Machine-learning estimates, not calculations

{"compound": "FePd(101) (P4/mmm)/TaNi2(112) (I4/mmm) junction", "method": "ML-estimated r2SCAN+rVV10", "work of separation per unit area [J/m²]": 4.08}
{"compound": "ScSe(100) (Fm-3m)/ErSb(100) (Fm-3m) junction", "method": "ML-estimated r2SCAN+rVV10", "work of separation per unit area [J/m²]": 0.82}
{"compound": "Y2BiO2(101) (I4/mmm)/KPrO2(10-14) (R-3m) junction", "method": "ML-estimated r2SCAN+rVV10", "remark": "this method failed a lab check: work of separation", "work of separation per unit area [J/m²]": 0.84}
{"compound": "MgIn2S4(100) (Fd-3m)/Bi2OS2(001) (P4/nmm) junction", "method": "ML-estimated r2SCAN+rVV10", "work of separation per unit area [J/m²]": 0.32}
{"compound": "ZrGeO4(103) (I41/a)/SrMg2Sb2(10-11) (P-3m1) junction", "method": "ML-estimated r2SCAN+rVV10", "work of separation per unit area [J/m²]": 2.07}
{"compound": "C2/m TaTe2(20-1) on P-3m1 PtSe2(0001)", "method": "ML-estimated r2SCAN+rVV10", "work of separation per unit area [J/m²]": 0.38}
{"compound": "CaGeN2(001) (I-42d)/BiO2(100) (C2/c) junction", "method": "ML-estimated r2SCAN+rVV10", "work of separation per unit area [J/m²]": 2.05}
{"compound": "HfGe2(010) (Cmcm)/Nb2GaC(0001) (P63/mmc) junction", "method": "ML-estimated r2SCAN+rVV10", "work of separation per unit area [J/m²]": 4.5}